Compound  Space group  Case  Functional  Remark  Result
PtO$_2$(100) (Pnnm) with an Al(111) (Fm$\bar{3}$m) overlayer  -  -  ML-r2SCAN+rVV10 with HSE06 band edges  this method failed a lab check  electron Schottky barrier 0.9 eV
ω-hafnium  -  dilute limit of Ti doping  ML-r²SCAN  -  enthalpy of solution from the pure element 0.2 eV
BiF5  I4/m  Ni on Bi's site  ML-r2SCAN+rVV10 with HSE06 band edges  further charges may be stable  trap level E$_t$ − E$_v$ (0/-) 3.0 eV
KNi$_2$Br$_3$Cl$_2$  P$\bar{1}$  -  ML-r²SCAN  -  B$_0$ 19 GPa
Y3Au on amorphous SiO2  -  -  ML-r²SCAN  a learned potential made the glass; this method failed a lab check  eWF 3.2 eV
InSbS$_3$(001) (Pnma)/MoSe$_2$(0001) (P6$_3$/mmc) interface  -  -  ML-r2SCAN+rVV10  this method failed a lab check  work of separation W$_{sep}$ 0.2 J/m²
CaGe$_7$N$_{10}$  P6$_3$/mmc  neutral N vacancy defect (VN), under nitrogen-rich conditions  ML-r²SCAN  -  formation energy 1.8 eV
amorphous Al81Hf13Ge6 oxide  -  -  ML-r²SCAN  a learned potential made the glass  total dielectric constant (electronic + ionic) 10